The numbers that follow are not calculations or measurements: all are machine-learned estimates of what the specified method would give. Some random noise has been added.

Result for α-Ge containing one boron atom in an interstitial position attached to a complex of one vacancy and one S on adjoining lattice sites, ML-hybrid DFT (HSE06) level, interstitial trapping energy (energy before capture minus energy after, neutral charge states throughout): 4.2 eV.
Here the capture energy (drop in energy on adding one neutral interstitial to the neutral cluster) for the O_i defect bound to a dopant-vacancy complex of composition In3V in diamond cubic Si (Fd-3m) is given by ML-hybrid DFT (HSE06) as about 2.3 eV.
Within the ML-hybrid DFT (HSE06) approximation, the E<sub>bind</sub> (neutral pair from neutral constituents, positive if bound) for Co on Si's site next to Pd on Ge's site in zinc-blende SiGe (F-43m, an ordered alloy) takes the value 0.4 eV.
Within the ML-hybrid DFT (HSE06) approximation, the association energy (positive = bound) for neutral defects for the Zr_Si–Co_Si pair in zincblende SiGe (F4̄3m, No. 216, atomically ordered alloy) takes the value 0.7 eV.
With ML-hybrid DFT (HSE06), the E<sub>bind</sub> (neutral defects, positive = bound) for a Te–Mo defect pair (Te<sub>Si</sub>–Mo<sub>i</sub>) in Si is 0.1 eV.
